Estimated by a model fitted to DFT

1. disilicon dinitride oxide (Cmc2_1), defect pair of a F substitutional on N and a Mo substitutional on Si: ML-HSE (remark: shallow levels aren't counted) (4+/3+) charge transition level above the VBM 0.37 eV
2. zinc-blende ZnSe (F-43m), defect pair of a Li substitutional on Zn and a Sn substitutional on Zn: ML-predicted HSE E_bind (Li_Zn^- + Sn_Zn^0 → (Li_Zn-Sn_Zn)^-, energy cost of separating the pair) 0.13 eV
3. monoclinic ZrO2 (P21/c), Li on Zr's site next to interstitial O: estimated HSE (remark: shallow levels aren't counted) (+/0) charge transition level above the VBM 1.19 eV
4. antiferrodistortive STO, defect pair of a Na substitutional on Ti and a Sb substitutional on Sr: ML-predicted HSE E_bind (neutral defects, energy cost of separating the pair) 5.27 eV
5. polar orthorhombic hafnia, diffusion of the Se_O-V_O complex, q=+2: ML-predicted r²SCAN migration barrier 1.98 eV
6. rutile GeO2 (P42/mnm), Ga on Ge's site next to interstitial Cu: ML-predicted HSE E_bind (Ga_Ge^0 + Cu_i^2+ → (Ga_Ge-Cu_i)^2+, energy cost of separating the pair) 1.19 eV
7. 4H-silicon carbide (P6_3mc), defect pair of a vanadium substitutional on C and interstitial Cr: ML-HSE E_bind (neutral defects, energy cost of separating the pair) 1.49 eV
8. zinc-blende Si0.5Ge0.5, defect pair of a Mg substitutional on Ge and a Pd substitutional on Si, ordered alloy: estimated HSE E_bind (Mg_Ge^0 + Pd_Si^0 → (Mg_Ge-Pd_Si)^0, energy cost of separating the pair) 1.35 eV
9. cubic zinc telluride, defect pair of a Na substitutional on Zn and interstitial vanadium: ML-estimated HSE (remark: shallow levels aren't counted) (+/0) charge transition level above the VBM 0.76 eV
10. wurtzite beryllia, defect pair of an Ag substitutional on Be and interstitial F: estimated HSE E_bind (Ag_Be^- + F_i^- → (Ag_Be-F_i)^2-, energy cost of separating the pair) 0.08 eV
11. zincite (zinc(II) oxide), defect pair of a C substitutional on O and interstitial N: surrogate HSE E_bind (C_O^2+ + N_i^+ → (C_O-N_i)^3+, energy cost of separating the pair) 3.29 eV
12. low quartz (silicon dioxide), defect pair of a Sn substitutional on Si and an Y substitutional on Si: ML-predicted HSE E_bind (Sn_Si^- + Y_Si^- → (Sn_Si-Y_Si)^2-, energy cost of separating the pair) -0.99 eV
13. rutile stannic oxide (P4_2/mnm), defect pair of a Ge substitutional on Sn and an In substitutional on Sn: estimated HSE (remark: shallow levels aren't counted) (+/0) charge transition level above the VBM 0.26 eV
14. theta-aluminum oxide, defect pair of a Mo substitutional on Al and a Ta substitutional on Al: ML-predicted HSE E_bind (Mo_Al^0 + Ta_Al^0 → (Mo_Al-Ta_Al)^0, energy cost of separating the pair) 0.93 eV
15. beta-silicon nitride (P6_3/m), defect pair of a Mn substitutional on Si and interstitial Li: estimated HSE E_bind (Mn_Si^2- + Li_i^0 → (Mn_Si-Li_i)^2-, energy cost of separating the pair) 1.34 eV
16. bixbyite scandia, interstitial Ge diffusion, q=0: estimated r²SCAN migration barrier 1.15 eV
17. ordered Hf0.5Zr0.5O2 (Pc), defect pair of a N substitutional on O and interstitial Li, ordered alloy: ML-predicted HSE E_bind (N_O^+ + Li_i^+ → (N_O-Li_i)^2+, energy cost of separating the pair) 0.06 eV
18. hexagonal lanthana, defect pair of interstitial Li and interstitial Mn: ML-HSE (remark: shallow levels aren't counted) (2+/+) charge transition level below the CBM 1.93 eV
19. bixbyite In2O3 (Ia-3), Ga on In's site next to Sc on In's site: ML-estimated HSE E_bind (Ga_In^0 + Sc_In^0 → (Ga_In-Sc_In)^0, energy cost of separating the pair) -0.01 eV
20. monoclinic gallium(III) oxide, defect pair of a Cl substitutional on O and interstitial Be: ML-predicted HSE E_bind (Fermi level at the host's own trapped hole's level, energy cost of separating the pair) -0.77 eV
21. wurtzite gallium(III) nitride, interstitial Ti diffusion, q=+4: ML-r²SCAN migration barrier 1.73 eV
22. rhombohedral lithium tantalate, interstitial Co diffusion, q=+1: estimated r²SCAN migration barrier 1.42 eV
23. zinc-blende indium(III) phosphide, defect pair of a S substitutional on P and interstitial Na: ML-predicted HSE E_bind (S_P^+ + Na_i^+ → (S_P-Na_i)^2+, energy cost of separating the pair) -0.42 eV
24. rutile TiO2 (P42/mnm), interstitial Cu next to interstitial H: ML-predicted HSE E_bind (neutral defects, energy cost of separating the pair) 0.16 eV
25. diamond cubic silicon (Fd-3m), defect pair of an Ag substitutional and a Sc substitutional: estimated HSE E_bind (Ag_Si^0 + Sc_Si^0 → (Ag_Si-Sc_Si)^0, energy cost of separating the pair) 1.7 eV
26. zinc-blende gallium antimonide (F-43m), defect pair of an Al substitutional on Ga and interstitial Cr: ML-HSE (remark: shallow levels aren't counted) (+/0) charge transition level above the VBM 0.46 eV
27. CuAu-type In0.5Ga0.5As, defect pair of an Y substitutional on In and interstitial F, ordered alloy: ML-estimated HSE (remark: shallow levels aren't counted) (+/-) charge transition level above the VBM 0.1 eV
28. 2H-aluminum nitride, defect pair of an In substitutional on Al and the N self-interstitial: ML-predicted HSE E_bind (Fermi level at the conduction band minimum, energy cost of separating the pair) 0.2 eV
29. rock-salt magnesia, interstitial Sn diffusion, q=0: estimated HSE migration barrier 0.64 eV
30. zinc-blende cadmium telluride, interstitial Pt diffusion, q=0: ML-predicted r²SCAN migration barrier 0.67 eV
31. zircon-type ZrSiO4, defect pair of a Be substitutional on Zr and interstitial H: surrogate HSE (remark: shallow levels aren't counted) (-/3-) charge transition level above the VBM 5.95 eV
32. zinc-blende GaAs (F-43m), Na on Ga's site next to a vacancy of As: ML-HSE E_bind (Na_Ga^0 + V_As^+ → (Na_Ga-V_As)^+, energy cost of separating the pair) 2.19 eV